{"compound": "amorphous B0.56Al0.44O1.09N0.27", "method": "ML-r2SCAN+rVV10", "remark": "a learned potential made the glass", "formation energy [eV/atom]": -2.43}
{"compound": "Ce5C2Br9", "space_group": "Pnma", "method": "ML-r2SCAN+U+rVV10", "hole mass [m_e]": 17.2}